Rough figures, taken from calculations and perturbed at random

Task: estimate the approximate HSE06 result for substitutional Sr on the Hf sublattice beside N substituting for O in polar orthorhombic HfO2 (remark: the host may rearrange around N_O–Sr_Hf(+3)).
Answer: ε(+3/+2) referenced to the valence band edge 1.74 eV

Q: What does approximate HSE06 give for a complex of a carbon atom occupying a gallium site and a cadmium atom occupying a gallium site in wurtzite GaN?
A: The +1/0 thermodynamic level (from VBM) is 0.74 eV.

Task: estimate the approximate r2SCAN result for the Hf interstitial in charge state +4 in TiO2 (I41/amd) (anatase).
Answer: rate-limiting migration barrier (in all three dimensions) 2.34 eV

Task: estimate the approximate HSE06 result for the nearest-neighbour pair of a single O vacancy and a single O vacancy in cubic Y2O3 (Ia-3).
Answer: binding energy (positive if they attract) (v_O(0) + v_O(0) → v_O–v_O(0)) 0.28 eV

Q: What does approximate HSE06 give for one Zn atom in place of a host Sn atom as a nearest neighbour of interstitial H in rutile SnO2 (P42/mnm)?
A: The pair binding energy at total charge 0 is 1.14 eV.

Task: estimate the approximate HSE06 result for N substituting for C paired with a P atom occupying a Si site in 3C-SiC.
Answer: binding energy of the complex formed via N_C(+1) + P_Si(+1) → N_C–P_Si(+2) -1.08 eV

Q: What does approximate HSE06 give for Be replacing a B atom next to N at a B site in h-BN (P63/mmc)?
A: The energy gain upon Be_B(0) + N_B(+1) → Be_B–N_B(+1) is 2.72 eV.

Task: estimate the approximate r2SCAN result for B_int(+1) in SiGe, ordered as zinc blende (the real alloy is random).
Answer: energy barrier for diffusion (excluding formation) (in all three dimensions) 0.61 eV

Q: What does approximate HSE06 give for La on the Zr sublattice and the Ti-on-Zr substitution side by side in monoclinic ZrO2?
A: The binding energy for all-neutral constituents is 0.54 eV.

Q: What does approximate r2SCAN give for S migration by the interstitial mechanism in La2O3 (P-3m1) (hexagonal, charge -2) (remark: In r2SCAN a form with the displaced host atom further from the guest, or the host further rearranged, lies up to 1.2 eV below the lowest compact form; The lowest form's or the saddle's largest moves, in the smaller cell and then in HSE06, add up to over 0.8 Å, so HSE06's value is less sure)?
A: The activation energy for migration (within the (0 0 1) plane) is 1.19 eV.

Task: estimate the approximate HSE06 result for aluminum on the germanium site next to a V_O vacancy in hexagonal GeO2 (remark: a lower state of Al_Ge–v_O(+2) may be missing).
Answer: binding energy with the Fermi level at the host's own trapped hole's level 0.06 eV

Q: What does approximate HSE06 give for a vacancy of Zr next to interstitial H in Hf0.5Zr0.5O2 in hafnia's polar orthorhombic form, with Hf and Zr in alternate (001) planes?
A: The ε(-1/-3) above the valence band maximum is 2.13 eV.